Properties predicted by machine learning (not calculations).

Calculations on Co2Si3Sb2Au3 (space group No. 44) with ML-DFT-r2SCAN yield an interband part of Im ε(ω) at a photon energy of 1.5 eV of 23.5.
With ML-DFT-r2SCAN, we obtain for ThRhGeAs (space group No. 129) an interband part of Im ε(ω) at a photon energy of 1.5 eV of 15.7.